# Learned estimates of DFT results for possibly hypothetical materials

ML-r2SCAN meta-GGA gives SrRhV2O8 (#12) a d(log moment)/d(log volume) of 0.10. ML-r2SCAN meta-GGA predicts that CuIrPtTa (#216) has a ρ0λ product of 11.3 ×10⁻¹⁶ Ω m². ML-r2SCAN+rVV10 gives Tl3Rb16Te11As7 (#12) a K of 14 GPa. ML-r2SCAN+rVV10 and r2SCAN predicts that Li3Sr3GaP4 (P3) has a square of the maximum thickness-mode electromechanical coupling factor of 0.88 %. ML-r2SCAN meta-GGA gives Nb12Zr3Te (Pmmm) a predicted fundamental gap including spin–orbit effects of 0.00 eV. ML-r2SCAN meta-GGA gives Sc2Mn12SnGe11 (P6mm) a total magnetic moment per atom of 0.001 Bohr magnetons per atom. ML-r2SCAN+rVV10 gives Sn5CuMn2BSe8 (#107) a cohesive energy including spin-orbit coupling of 3.59 eV/atom. ML-r2SCAN + spin-orbit coupling gives KCs5H6 (#12) a CB spin-splitting coefficient α of 0.0000 eV Å. ML-r2SCAN meta-GGA predicts that ordered ZrIn0.5Ga0.5 (#123) has a lowest volume plasmon energy Ep of 14.8 eV. ML-r2SCAN meta-GGA predicts that Fe2NiSn3 (Cmmm) has a D(EF) with spin-orbit interaction of 0.530 per eV per atom. ML-r2SCAN+rVV10 gives KPSeS2 (#186) a vibrational free energy F_vib at T = 600 K of -163 meV/atom. ML-r2SCAN shifted to the HSE06 gap predicts that barium thioaluminate (#9) has an absorption threshold for vertical transitions at α = 10 μm⁻¹ of 5.23 eV. ML-r2SCAN meta-GGA gives Al6Ru5Rh (#65) an interband ε2 averaged over 800–2500 nm of 10.8. ML-r2SCAN meta-GGA predicts that Sr7LaSn2Au8 (Pbcm) has a spectral width of the hyperbolic regime of 0.000 eV. ML-r2SCAN+rVV10 shifted to the HSE06 gap predicts that SnSb2 (#62) has a predicted optical absorption onset relative to Eg of 0.266 eV. ML-r2SCAN meta-GGA gives barium metavanadate (#21) a predicted band gap volume deformation potential of 0.49 eV.